* MgHfN$_2$ [I4$_1$/amd, #141], Al on the Mg site (Al$_{Mg}$): ML-DFT-HSE06 (remark: further charges may be stable) (+/0) CTL above the VBM 1.8 eV
* Ta$_3$B$_2$As [P6$_3$/mmc, #194]: ML-DFT-r2SCAN E$_{form}$ -0.7 eV atom⁻¹